A machine-learned model estimated all of the following values to approximate the stated functional; they are not calculations or measurements. Some random noise has been added.

The ML-HSE06 prediction for the binding energy (energy released when two neutral defects form a neutral pair) of one Al atom in an interstitial position as a nearest neighbour of one Mn atom in place of a host Si atom in SiGe (F-43m) is 2.6 eV.
ML-HSE06 | the complex formed when Ag at an interstitial site joins the vacancy-centred C4V cluster in Si (Fd-3m) | neutral-interstitial binding energy | 3.78 eV
For the vacancy-centred CP2V cluster in silicon (remark: all defects neutral), the total binding energy at the ML-HSE06 level of theory is about 3.61 eV.
For Ge containing a single vanadium interstitial attached to a vacancy decorated with four In on adjacent substitutional sites, the trapping energy (energy released when the neutral cluster binds one more neutral interstitial) expected from ML-HSE06 is about 1.7 eV.
[ML-HSE06] The incremental interstitial binding energy for an interstitial vanadium atom trapped by a cluster of four Sn substituted next to a vacancy in Si (Fd-3m) (remark: all defects neutral) is 1.9 eV.
The ML-HSE06 interstitial trapping energy (energy before capture minus energy after, neutral charge states throughout) for a vacancy with four B on neighbouring lattice sites in Ge (Fd-3m) with an extra Nb atom between lattice sites attached is 4.7 eV.
The ML-HSE06 prediction for the pair binding energy of one Pd atom in place of a host Si atom directly beside In substituting for Ge in SiGe, ordered as zinc blende (the real alloy is random) (remark: all defects neutral) is 0.7 eV.
Going by ML-HSE06, the pair binding energy (energy of the isolated neutral defects minus that of the neutral pair) for F occupying one Ge site next to Sc substituting for Ge in SiGe should be 2.76 eV.
Based on ML-HSE06, the pair binding strength (energy by which the neutral pair lies below its separate neutral constituents) for Sr at a site normally held by Ge as a nearest neighbour of substitutional Mg on the Ge site in germanium is estimated at 2.1 eV.
